Surrogate-model predictions

Formula; System; Theory; Result
3C-SiC; sulfur–boron defect pair (S(Si)–B(C)); ML-estimated HSE06; association energy for B(C)^{-} + S(Si)^{2+} → (B(C)-S(Si))^{+} (positive means attraction) 2.22 eV
m-HfO2; nitrogen–fluorine defect pair (N(i)–F(i)); ML-predicted HSE06; association energy for Fermi level at the host's own trapped hole's level (positive means attraction) 0.46 eV